Surrogate-model predictions

We ran ML-HSE06 on the nearest-neighbour pair of a vacancy left by a missing Ge atom and the Ru-on-Ge substitution in germanium and found that its reaction energy gain for Ru_Ge(0) + v_Ge(-2) → Ru_Ge–v_Ge(-2) is 2.28 eV.

When one Be atom in place of a host In atom in the first coordination shell of Al on the In sublattice in bixbyite In2O3 is calculated with ML-estimated HSE06, the binding energy associated with Al_In(0) + Be_In(+1) → Al_In–Be_In(+1) is 0.29 eV.